Approximate values from a learned model for materials that may not exist (not calculations)

Calculations on the (111) surface of BaCaCuP2 in Cmcm with an ML model of the study of adsorption in HSE06 (starting from r2SCAN's structures) yield an adsorption energy of C by HSE06 of 3.4 eV.

Calculations on the (01-1) surface of Co5IrPd2Ru5 in P-1 with ML-RPBE yield an adsorption energy of H by RPBE of -0.4 eV.

Calculations on Sn₅P₁₂S₅ (101̄4) in R3c with an ML model of the study of adsorption in HSE06+D4 (starting from r2SCAN's structures) yield an adsorption energy of CO by HSE06+D4 of -0.5 eV.

Calculations on LaAu₂Cu₂ (001) in P4/nmm with ML-RPBE yield an adsorption energy of H by RPBE of -0.2 eV.

With ML-DFT (r2SCAN), we obtain for the (01-12) surface of In2S3 in R-3c an adsorption energy of CO by r2SCAN of -0.4 eV.

Calculations on MnFe₆Mg₆ (011̄8) in R3̄m with ML-RPBE yield an adsorption energy of H by RPBE of -0.5 eV.

With an ML model of the study of adsorption in HSE06 (starting from r2SCAN's structures), we obtain for MgRhCuGa (001) in Pmmm an adsorption energy of O by HSE06 of -0.2 eV.

With ML-RPBE, we obtain for Y₃AgGe₃ (310) in Imm2 an adsorption energy of H by RPBE of -0.4 eV.

With ML-DFT (r2SCAN), we obtain for La₂Ag₂Au (110) in Cmmm an adsorption energy of H2O by r2SCAN of -0.8 eV.

With ML-RPBE, we obtain for AlV₃AgAsPtW (010) in Pmn2₁ an adsorption energy of OH by RPBE of -0.1 eV.

With an ML model of the study of adsorption in HSE06 (starting from r2SCAN's structures), we obtain for Ba₃GdZn₂Cr₂Si₆ (122) in P222₁ an adsorption energy of CO by HSE06 of -1.3 eV.

Calculations on BaIrZn₂Ga (001) in P4/mmm with an ML model of the study of adsorption in HSE06 (starting from r2SCAN+rVV10's structures) yield an adsorption energy of CO by HSE06 of -1.6 eV.